ML-DFT-r2SCAN gives Zn4B6O12Se (space group I-43m, cubic) a vibrational free energy (50 K) of 105.4 meV/atom.
ML-DFT-HSE06 gives BaTh4N6 (space group Cmcm) a predicted band gap with spin-orbit coupling of 1.60 eV.